Approximate values from a learned model for real and hypothetical materials

ML-HSE06 gives Ba3La2Ge2S4 (R-3m) an estimated band gap of 0.00 eV.